formula  functional  remark  Φm,eff [eV]
Ga3Co in contact with a-ZrO2  ML-r²SCAN  a learned potential made the glass; this method failed a lab check  3.91
crystalline TiC in contact with a-ZrO2, with 2 interfacial O atoms per nm²  ML-r²SCAN  a learned potential made the glass; this method failed a lab check  3.58
largely disordered LuNb in contact with a-Al2O3  ML-r²SCAN  a learned potential made the glass; this method failed a lab check  3.37
Pb3Co on amorphous ZrO2 with 4.5 O/nm² between them  ML-r²SCAN  a learned potential made the glass; this method failed a lab check  4.58
Co3Sr in contact with a-Al2O3  ML-r²SCAN  a learned potential made the glass; this method failed a lab check  3.30
crystalline BaPt in contact with a-HfO2  ML-r²SCAN  a learned potential made the glass; this method failed a lab check  3.45
crystalline PdWN2 in contact with a-ZrO2, with 2 interfacial O atoms per nm²  ML-r²SCAN  a learned potential made the glass; this method failed a lab check  4.49
crystalline W3YN4 on amorphous ZrO2 with 2 O/nm² between them  ML-r²SCAN  a learned potential made the glass; this method failed a lab check  3.77
HfW in contact with a-HfO2  ML-r²SCAN  a learned potential made the glass; this method failed a lab check  3.55
Ta3Ru in contact with a-Al2O3  ML-r²SCAN  a learned potential made the glass; this method failed a lab check  3.91
Sc3W in contact with a-Al2O3  ML-r²SCAN  a learned potential made the glass; this method failed a lab check  3.42
crystalline TcWN2 on amorphous SiO2  ML-r²SCAN  a learned potential made the glass; this method failed a lab check  4.56
crystalline Ga3WC4 on amorphous ZrO2  ML-r²SCAN  a learned potential made the glass; this method failed a lab check  3.99
crystalline Sc3Co in contact with a-HfO2, with 7 interfacial O atoms per nm²  ML-r²SCAN  a learned potential made the glass; this method failed a lab check  3.36
crystalline TiHfC2 in contact with a-HfO2  ML-r²SCAN  a learned potential made the glass; this method failed a lab check  4.71
HfBi in contact with a-HfO2  ML-r²SCAN  a learned potential made the glass; this method failed a lab check  3.59
Zn3Mo in contact with a-HfSiO4, with 7 interfacial O atoms per nm²  ML-r²SCAN  a learned potential made the glass; this method failed a lab check  4.82
crystalline VW on amorphous ZrO2  ML-r²SCAN  a learned potential made the glass; this method failed a lab check  3.83
Pt3Ba in contact with a-ZrO2  ML-r²SCAN  a learned potential made the glass; this method failed a lab check  3.87
crystalline Ti3ZrN4 in contact with a-ZrO2, with 2 interfacial O atoms per nm²  ML-r²SCAN  a learned potential made the glass; this method failed a lab check  3.92
crystalline NiPt on amorphous HfO2  ML-r²SCAN  a learned potential made the glass; this method failed a lab check  5.05
Zr3Pd in contact with a-SiO2  ML-r²SCAN  a learned potential made the glass; this method failed a lab check  3.71
crystalline TiZr in contact with a-Al2O3  ML-r²SCAN  a learned potential made the glass; this method failed a lab check  3.62
AlSr in contact with a-SiO2  ML-r²SCAN  a learned potential made the glass; this method failed a lab check  2.87